## monoclinic Ag3Mg2RuO6 (space group #12)
ML-r²SCANh results
formation enthalpy: -1.4 eV per atom

## monoclinic Lu2SiO5 (space group #15), substitutional magnesium on the lutetium site
ML-DFT-HSE06 results
remark: further charges may be stable
(1+/0) level relative to the valence band maximum: 0.3 eV

## K2ScCrPbSe6 (space group P2/m)
ML-r²SCAN+rVV10 results
mh*: 0.8 m_e

## VMoC2 (space group P63/mmc), (10-11) surface
ML-DFT-r2SCAN results
E_surf: 2.5 J m⁻²

## Zn–Al–O glass (42.1 at.% Zn, 6.3 at.% Al and 51.6 at.% O)
ML-r²SCAN with HSE06's shift results
remark: a learned potential made the glass; this method failed a lab check
estimated band gap energy by the Tauc method: 2.4 eV

## Si–Al–Sr–O–N glass (20.5 at.% Si, 12.2 at.% Al, 6.7 at.% Sr, 49.7 at.% O and 10.9 at.% N)
ML-DFT-r2SCAN results
remark: a learned potential made the glass
estimated band gap including tail states: 3.6 eV

## rhombohedral RbBa2IO6 (space group #148)
ML-r²SCAN+U results
remark: without LO-TO splitting
highest Γ-point phonon frequency: 712 cm^-1

## CuPd(110) on LiAlO2(100) (γ-LiAlO2 structure)
ML-r²SCAN+rVV10 results
remark: this method failed a lab check
work of separation W_sep: 0.7 J m⁻²

## GaSiTe glass (atomic ratio Ga:Si:Te = 27:7:66)
ML-DFT-r2SCAN results
remark: a learned potential made the glass
static relative permittivity εr: 16

## amorphous Si65Ti35 oxynitride with 37% N
an ML model of a learned potential results
density: 3.1 g/cm³

## YPt3/GaAs(001)
ML-r²SCAN with HSE06 band edges results
remark: this method failed a lab check
electron barrier height: 0.6 eV

## Li-doped Ru at 650 K
ML-DFT-r2SCAN results
ΔG_seg (bulk → GB): -0.5 eV

## AlF3(01−12)/W(110) interface
ML-r²SCAN+rVV10 with HSE06 band edges results
electron barrier height: 2.7 eV

## orthorhombic TaIrAs (space group #62), (301) surface plane
ML-DFT-PBEsol results
vacuum work function: 4.6 eV

## triclinic TlMnCl4 (space group #2)
ML-r²SCAN+U+rVV10 results
me*: 2.0 m_e

## tetragonal ordered Sr1.75Ca5.25CdO8 (space group #123)
ML-DFT-r2SCAN results
elastic shear modulus: 68 GPa